Machine-learning estimates, not calculations

compound & space group & case & functional & result \\
\hline
monoclinic hafnium(IV) oxide & P21/c & interstitial nitrogen neighboring interstitial sodium (N_i–Na_i) & ML-HSE06 & binding energy (positive if they attract) (N_i(+1) + Na_i(+1) → N_i–Na_i(+2)) 0.02 eV \\
wurtzite gallium mononitride & - & beryllium-for-gallium substitution neighboring a tantalum-for-gallium substitution (Be_Ga–Ta_Ga) & ML-estimated HSE06 & binding energy (positive if they attract) (Be_Ga(-1) + Ta_Ga(+1) → Be_Ga–Ta_Ga(0)) 0.66 eV \\
diamond cubic elemental silicon & - & monovacancy neighboring interstitial cobalt (V_Si–Co_i) & estimated HSE06 & binding energy (positive if they attract) (v_Si(-2) + Co_i(0) → v_Si–Co_i(-2)) 2.01 eV \\
orthorhombic disilicon dinitride oxide & Cmc21 & zinc-for-silicon substitution neighboring interstitial cobalt (Zn_Si–Co_i) & surrogate HSE06 & binding energy (positive if they attract) (Zn_Si(-1) + Co_i(+2) → Zn_Si–Co_i(+1)) 2.67 eV \\
zinc blende boron monoarsenide & - & zirconium-for-boron substitution neighboring interstitial lithium (Zr_B–Li_i) & estimated HSE06 & binding energy (positive if they attract) (Zr_B(+1) + Li_i(+1) + 2 e⁻ → Zr_B–Li_i(0)) 0.31 eV \\
wurtzite zinc monoxide & P63mc & scandium-for-zinc substitution neighboring interstitial lithium (Sc_Zn–Li_i) & ML-predicted HSE06 & binding energy (positive if they attract) (Sc_Zn(+1) + Li_i(+1) → Sc_Zn–Li_i(+2)) -0.5 eV \\
wurtzite AlN & P63mc & Nb on Al's site next to O on N's site & ML-estimated HSE06 & binding energy (positive if they attract) (Nb_Al(0) + O_N(+1) → Nb_Al–O_N(+1)) 0.44 eV \\
cubic carbon & Fd-3m & substitutional fluorine neighboring interstitial cobalt (F_C–Co_i) & ML-estimated HSE06 & binding energy (positive if they attract) (F_C(+1) + Co_i(+1) → F_C–Co_i(+2)) 0.71 eV \\
2H-moly disulfide & P63/mmc & niobium-for-molybdenum substitution neighboring interstitial nitrogen (Nb_Mo–N_i) & estimated HSE06 & binding energy (positive if they attract) (Nb_Mo(-1) + N_i(0) → Nb_Mo–N_i(-1)) 0.19 eV \\
cubic Y2O3 & Ia-3 & Ag on Y's site next to As on Y's site & estimated HSE06 & binding energy (positive if they attract) (Ag_Y(-2) + As_Y(+2) → Ag_Y–As_Y(0)) 1.47 eV \\
β-Si3N4 & P63/m & Sn on Si's site next to interstitial Fe & surrogate HSE06 & binding energy (positive if they attract) (Sn_Si(0) + Fe_i(+1) → Sn_Si–Fe_i(+1)) 0.22 eV \\
3C-SiC & F-43m & Ca on C's site next to Te on C's site & surrogate HSE06 & binding energy (positive if they attract) (Ca_C(+1) + Te_C(+2) → Ca_C–Te_C(+3)) 0.15 eV \\
cubic indium monophosphide & F-43m & chlorine-for-phosphorus substitution neighboring a silicon-for-indium substitution (Cl_P–Si_In) & estimated HSE06 & binding energy (positive if they attract) (Cl_P(0) + Si_In(+1) → Cl_P–Si_In(+1)) 0.33 eV \\
bixbyite diindium trioxide & - & sulfur-for-oxygen substitution neighboring a titanium-for-indium substitution (S_O–Ti_In) & ML-HSE06 & binding energy (positive if they attract) (S_O(+4) + Ti_In(+1) → S_O–Ti_In(+5)) -0.59 eV \\
zinc-blende SiGe & F-43m & Cu on Ge's site next to interstitial F, an ordered alloy & estimated HSE06 & binding energy (positive if they attract) (between neutral defects) 1.67 eV \\